# Neural-network predictions for possibly hypothetical materials (not first-principles results)

When a native phosphorus interstitial in NaAsP2O7 in P1, No. 1 is calculated with ML-HSE06 (remark: further charges may be stable), the transition level above valence band (+1/0) is 3.33 eV.

When interstitial P in Li8P2Se in I41md is calculated with ML-HSE06 (remark: further charges may be stable), the transition level above valence band (+1/0) is 0.79 eV.

We ran ML-HSE06 on P on Si's site in Zn2GeSiN4 in I-4 (remark: further charges may be stable) and found that its transition level above valence band (+1/0) is 4.01 eV.

When a substitutional Re impurity at the Ti site in TiSr<sub>3</sub>GeO<sub>8</sub> in P2/c is calculated with ML-HSE06 (remark: further charges may be stable), the transition level above valence band (+1/0) is 2.90 eV.

We ran ML-r²SCAN with HSE06 band edges on a substitutional vanadium impurity at the Sn site in SnMgCu<sub>2</sub>S<sub>4</sub> in I-42m (remark: further charges may be stable) and found that its transition level above valence band (+1/0) is 0.36 eV.

We ran ML-HSE06 on Ga on Si's site in K2Ca6Si4O15 in P2/c (remark: further charges may be stable) and found that its transition level above valence band (+1/0) is 0.41 eV.

When a substitutional S impurity at the Se site in BiSe<sub>2</sub> in C2/m is calculated with ML-r²SCAN+rVV10 with HSE06 band edges (remark: further charges may be stable), the transition level above valence band (+1/0) is 0.03 eV.

We ran ML-HSE06 on interstitial S in BiYS<sub>3</sub> in Pnma (remark: further charges may be stable) and found that its transition level above valence band (+1/0) is 0.70 eV.

When a Mg-site vacancy in MgVO<sub>5</sub>SF in Pbca is calculated with ML-HSE06 (remark: further charges may be stable), the transition level above valence band (+1/0) is 0.51 eV.

When Sn on Cd's site in Ba4Cd3Cu2SnS10 in P2/c is calculated with ML-HSE06 (remark: further charges may be stable), the transition level above valence band (+1/0) is 0.81 eV.

We ran ML-r²SCAN with HSE06 band edges on a substitutional Cl impurity at the O site in V<sub>3</sub>AlO<sub>9</sub> in C2/c (remark: further charges may be stable) and found that its transition level above valence band (+1/0) is 2.67 eV.

We ran ML-r²SCAN with HSE06 band edges on antisite Te on the Tl sublattice in chalcopyrite TlAgTe<sub>2</sub> (remark: further charges may be stable) and found that its transition level above valence band (+1/0) is 0.28 eV.